Surrogate-model predictions for possibly hypothetical materials.

Task: estimate the ML-hybrid DFT (HSE06) result for Sr2TiCl2O5 [No. 64].
Answer: electronic polarizability 17.2 Å³ per formula unit

Task: estimate the ML-r2SCAN and r2SCAN+rVV10 result for PTe [No. 14].
Answer: electronic polarizability 11.4 Å³ per formula unit

Q: What does ML-hybrid DFT (HSE06) give for Ca4Se3S [P4/mmm]?
A: The electronic polarizability is 26.8 Å³ per formula unit.

Q: What does ML-hybrid DFT (HSE06) give for CdBeS2 [No. 122]?
A: The electronic polarizability is 10.6 Å³ per formula unit.

Q: What does ML-r2SCAN and r2SCAN+rVV10 give for InGaAlSb3 [No. 44]?
A: The electronic polarizability is 35.1 Å³ per formula unit.

Q: What does ML-hybrid DFT (HSE06) give for AgInSnS4 [No. 74]?
A: The electronic polarizability is 24.7 Å³ per formula unit.

Q: What does ML-hybrid DFT (HSE06) give for BaLaAlS4 [No. 11]?
A: The electronic polarizability is 23.8 Å³ per formula unit.

Task: estimate the ML-hybrid DFT (HSE06) result for Sr2MnWO6 [No. 2].
Answer: electronic polarizability 16.2 Å³ per formula unit